Values estimated by a neural network for known or invented materials (not calculations).

At the ML-DFT-r2SCAN level, tetragonal TiGeAs (space group #129) shows an interband ε2 (1 eV) of 16.9.